Estimated by a model fitted to DFT

ML-predicted r2SCAN+rVV10 gives Cmcm CaAg(010) on R-3m RbTmO2(10-14) (remark: this method failed a lab check: work of separation) an interface separation energy of 0.93 J m-2.
ML-predicted r2SCAN+rVV10 predicts that Pm-3m PrHg(111)/Pnma barium chloride (001) (remark: this method failed a lab check: work of separation) has an interface separation energy of 0.72 J m-2.